Estimated by a model fitted to DFT

Within ML-r2SCAN+rVV10, the cubic Co2MnSi(110)/tetragonal TiAl3(001) interface is found to have a work of separation W_sep of 4.08 J m⁻².
Within ML-r2SCAN+rVV10, the hexagonal Tc(0001)/rhombohedral YI3(0001) interface (remark: this method failed a lab check: work of separation) is found to have a work of separation W_sep of 0.55 J m⁻².
Within ML-r2SCAN+rVV10, the cubic RhSi(110)/cubic TaN(100) interface is found to have a work of separation W_sep of 2.37 J m⁻².
the L12 VRh3(111)/tetragonal RbAlF4(100) interface was studied in ML-r2SCAN+rVV10 (remark: this method failed a lab check: work of separation), where its work of separation W_sep equals 0.51 J m⁻².
Within ML-r2SCAN+rVV10, the hexagonal TiSe(10-10)/cubic Mo3Ga(100) interface is found to have a work of separation W_sep of 2.62 J m⁻².
I-42d MgSiAs2(001) on Pnnm FeP2(101) was studied in ML-r2SCAN+rVV10, where its work of separation W_sep equals 2.23 J m⁻².
the pyroxene-type BiGaO3(001)/rhombohedral LaAlO3(01-12) interface was studied in ML-r2SCAN+rVV10, where its work of separation W_sep equals 1.61 J m⁻².
the cubic CoSi(110)/rhombohedral RbSmSe2(0001) interface was studied in ML-r2SCAN+rVV10 (remark: this method failed a lab check: work of separation), where its work of separation W_sep equals 0.37 J m⁻².
the orthorhombic LaRh(010)/tetragonal W2B(211) interface was studied in ML-r2SCAN+rVV10, where its work of separation W_sep equals 2.83 J m⁻².
I4/mmm Y2BiO2(001) on Cmc21 Bi2GeO5(110) was studied in ML-r2SCAN+rVV10 (remark: this method failed a lab check: work of separation), where its work of separation W_sep equals 2.53 J m⁻².
Within ML-r2SCAN+rVV10, Fe(110) on YTaO4(−111) (M′-fergusonite structure) (remark: this method failed a lab check: a work of adhesion's change between two substrates) is found to have a work of separation W_sep of 1.41 J m⁻².
Within ML-r2SCAN+rVV10, the CsCl-type ThTe(100)/tetragonal InGaSb2(001) [zincblende (100)] interface (remark: this method failed a lab check: work of separation) is found to have a work of separation W_sep of 2.51 J m⁻².
Within ML-r2SCAN+rVV10, Sr(001) on CaWO4(112) (scheelite structure) (remark: this method failed a lab check: a work of adhesion's change between two substrates) is found to have a work of separation W_sep of 0.87 J m⁻².
the hexagonal WS2(0001)/cubic CdF2(111) interface was studied in ML-r2SCAN+rVV10, where its work of separation W_sep equals 0.27 J m⁻².
the AuCu3-type TmIn3(110)/monoclinic TaTe2(20-1) interface was studied in ML-r2SCAN+rVV10, where its work of separation W_sep equals 1.08 J m⁻².
Within ML-r2SCAN+rVV10, the fcc Au(111)/cubic Fe3O4(100) interface is found to have a work of separation W_sep of 1.59 J m⁻².
the β-Mo2N(001)/cubic SrS(100) interface was studied in ML-r2SCAN+rVV10 (remark: this method failed a lab check: work of separation), where its work of separation W_sep equals 1.05 J m⁻².
Within ML-r2SCAN+rVV10, the orthorhombic CaCl2(010)/orthorhombic BaPdS2(110) interface is found to have a work of separation W_sep of 0.5 J m⁻².
Within ML-r2SCAN+rVV10, the tetragonal CuAl2(110)/rhombohedral Bi3Se4(0001) interface is found to have a work of separation W_sep of 1.33 J m⁻².
the rhombohedral NaLuS2(10-14)/cubic MgAl2O4(100) interface was studied in ML-r2SCAN+rVV10, where its work of separation W_sep equals 1.52 J m⁻².
the rhombohedral LiRhO2(10-14)/SiO2(100) (I-42d) interface was studied in ML-r2SCAN+rVV10, where its work of separation W_sep equals 1.33 J m⁻².
Within ML-r2SCAN+rVV10, the tetragonal Zr3Si(100)/cubic Ge(100) interface (remark: this method failed a lab check: work of separation) is found to have a work of separation W_sep of 3.15 J m⁻².
the cubic LaAlO3(110)/perovskite GdGaO3(001) interface was studied in ML-r2SCAN+rVV10, where its work of separation W_sep equals 3.56 J m⁻².
P6/mmm ThNi2(10-10) on Pnma BaCu2Se2(001) was studied in ML-r2SCAN+rVV10 (remark: this method failed a lab check: work of separation), where its work of separation W_sep equals 2.74 J m⁻².